Surrogate-model predictions

{"compound": "zinc-blende BAs", "system": "one Be atom in place of a host B atom as a nearest neighbour of interstitial Ni", "method": "estimated HSE06", "binding energy (positive if they attract) (Be_B(-1) + Ni_i(0) → Be_B–Ni_i(-1)) [eV]": 0.21}
{"compound": "α-Al2O3", "system": "interstitial F next to interstitial Mn", "method": "estimated HSE06", "remark": "shallow levels aren't counted", "transition level below conduction band (+1/0) [eV]": 4.14}